Compound; Symmetry; Case; Method; Remark; Result
trigonal CaMg₂N₂ (10-11) on a tetragonal AgGaSe₂ (101) substrate; -; -; ML-r2SCAN+rVV10 with HSE06 band edges; -; valence offset (film less substrate) 0.41 eV
orthorhombic AlGaN₂; Pmc2₁; Ge-for-Ga substitution; ML-HSE06; further charges may be stable; transition level above valence band (0/-1) 4.27 eV
Be7Zn4Te8S3; P63mc; (10-10) surface, from the bulk band edges; ML-r²SCAN; -; ionization energy 5.31 eV
rhombohedral RhScCO; R-3m; -; ML-HSE06; -; electronic permittivity 10.9
c-BN (110) covered by TiSb₂; -; -; ML-r2SCAN with HSE06 band edges; this method failed a lab check; electron barrier 2.87 eV
largely disordered NiTa/a-ZrO₂ stack; -; -; ML-r²SCAN; "a learned potential made the glass; this method failed a lab check"; effective work function 3.85 eV
monoclinic Sn₄PbGaRb₂; C2; -; ML-r²SCAN; -; energy of formation -0.20 eV/atom
orthorhombic YRhS₃; Pnma; Rh interstitial; ML-DD-RSH-CAM; further charges may be stable; transition level above valence band (0/-1) 1.19 eV
rhombohedral Pr₂CTe; R-3m; -; ML-r²SCAN; -; shear modulus 47.2 GPa
orthorhombic Li₂O; Pnma; N-for-O substitution; ML-HSE06; further charges may be stable; transition level above valence band (+1/0) 1.20 eV
non-crystalline SiC₀.₄₇₁ (mass density 2.644 g cm⁻³); -; -; ML-r2SCAN+rVV10; a learned potential made the glass; formation energy 0.22 eV/atom
Si0.65625Ge0.34375/Cd0.25Mg0.75S on Si(001); -; -; ML-HSE06+SOC; this method failed a lab check; electron barrier from the first layer into the second 0.14 eV